# Predictions of a model fitted to DFT for materials that may not exist (not calculations)

- Mg2SiS4 in Pnma: ML-r2SCAN meta-GGA vibrational free energy at 50 K 49.4 meV per atom
- Ge3MoSe6 in P2/c: ML-r²SCAN+rVV10 Fermi-level density of states 0.150 per eV per atom